Machine-learning estimates, not calculations

estimated HSE06 gives a nearest-neighbor pair of an extra, interstitial nickel atom and an extra, interstitial carbon atom in theta-Al2O3 (remark: shallow levels aren't counted) a +1/0 level relative to the VBM of 3.6 eV. surrogate HSE06 gives substitutional Nb on the Si site adjacent to the Si vacancy in α-quartz SiO2 [P3221] (remark: shallow levels aren't counted) a location of ε(0/-1) above the valence band edge of 3.97 eV. ML-estimated HSE06 predicts that Te on O's site next to Zr on In's site in bixbyite In2O3 [Ia-3] (remark: shallow levels aren't counted) has a E(+5/+3) − E_VBM of 0.51 eV. ML-predicted HSE06 predicts that In on the Al sublattice immediately neighbouring an interstitial Co atom in wurtzite AlN has a binding energy for In_Al(0) + Co_i(-1) → In_Al–Co_i(-1) of 0.47 eV. estimated HSE06 gives the Be_Ca-V_Ca complex in CaF2 [Fm-3m] a binding energy of the +1 complex of 1 eV. estimated r2SCAN gives Ba migration by the vacancy mechanism in La2O3 [P-3m1] (hexagonal, on La's site, paired with a vacancy of La, charge -4) a migration barrier of 2.03 eV. ML-estimated HSE06 predicts that a complex of substitutional Ta on the Ga sublattice and a Be atom at an interstitial site in wurtzite GaN (remark: shallow levels aren't counted) has a +4/+2 level, VBM-referenced of 1.64 eV. ML-HSE06 gives Ag on Zn's site next to a vacancy of O in wurtzite ZnO (remark: shallow levels aren't counted) a +1/-1 level relative to the VBM of 2.01 eV. ML-predicted HSE06 predicts that the As_O-Re_Zr pair in monoclinic ZrO2 has a charge-conserving binding energy for As_O(-1) + Re_Zr(0) → As_O–Re_Zr(-1) of 0.82 eV. ML-HSE06 predicts that a nearest-neighbor pair of a missing Si atom and a Si atom occupying a C site in 4H-SiC has a binding energy (positive if they attract) (Si_C(+1) + v_Si(0) → Si_C–v_Si(+1)) of 3.18 eV. ML-estimated r2SCAN predicts that the +2 state of Ru interstitial in HfO2 (polar orthorhombic) has a migration barrier of 3.11 eV. estimated HSE06 predicts that the nearest-neighbour pair of the H_Si substitutional defect and an interstitial F atom in zinc-blende SiGe [F-43m] (an ordered alloy) has a charge-conserving binding energy for H_Si(-2) + F_i(+1) → H_Si–F_i(-1) of 1.5 eV. ML-predicted HSE06 predicts that a nearest-neighbor pair of interstitial chromium and a Si_Ti substitution in rutile (TiO2) (remark: shallow levels aren't counted) has a ε(+4/+3) above the valence band maximum of 0.3 eV. surrogate HSE06 gives C on Si's site next to Sr on Si's site in orthorhombic Si2N2O (remark: shallow levels aren't counted) a +1/0 level relative to the VBM of 0.89 eV. estimated r2SCAN gives the S interstitial, q = +2 in InP (zinc-blende) an activation energy for migration of 1.3 eV. ML-HSE06 predicts that interstitial Hf atoms in charge state +2 in Y2O3 [Ia-3] (bixbyite) has a migration barrier of 2.23 eV. estimated HSE06 gives Re on Ga's site next to interstitial O in beta-Ga2O3 [C2/m] a defect-pair binding energy for Re_Ga(+3) + O_i(0) → Re_Ga–O_i(+3) of 0.38 eV. ML-predicted HSE06 predicts that one Cr atom in an interstitial position in the first coordination shell of substitutional Bi on the Si site in silicon has a reaction energy gain for Bi_Si(0) + Cr_i(+1) → Bi_Si–Cr_i(+1) of 0.26 eV. ML-estimated hybrid DFT (HSE06) gives interstitial Cl next to interstitial vanadium (V, which isn't a vacancy) in diamond-cubic Ge [Fd-3m] (remark: shallow levels aren't counted) a (+2/+1) defect level above the top of the valence band of 0.29 eV. ML-predicted HSE06 predicts that B at a La site paired with a Ga_O substitution in rhombohedral LaAlO3 (remark: shallow levels aren't counted) has a +3/+1 thermodynamic level (from VBM) of 2.79 eV. ML-HSE06 gives I on the O sublattice with N on the O sublattice as its nearest neighbour in rutile SnO2 [P42/mnm] (remark: shallow levels aren't counted) a CBM-referenced depth of ε(+1/0) of 0.94 eV. estimated r2SCAN gives the Hf_C–V_C complex in the -1 charge state in C [Fd-3m] (diamond-cubic) a migration barrier of 8.53 eV. ML-predicted HSE06 predicts that a nearest-neighbor pair of substitutional nitrogen on the oxygen sublattice and a beryllium atom occupying a hafnium site in HfZrO4 [Pc] (an ordered alloy) (remark: shallow levels aren't counted) has a ε(+2/+1) above the valence band maximum of 2.21 eV. ML-estimated HSE06 predicts that a single Ca atom replacing Mo adjacent to substitutional Ta on the Mo site in 2H-MoS2 [P63/mmc] has a binding energy (positive if they attract) (Ca_Mo(0) + Ta_Mo(-1) → Ca_Mo–Ta_Mo(-1)) of 0.24 eV.